formula & space group & case & method & remark & E$_{c}$ − ε(-/0) [eV] \\
\hline
Sr5Ga6O14 & P21/c & Li on Sr's site & ML-HSE06 hybrid DFT & further charges may be stable & 3.63 \\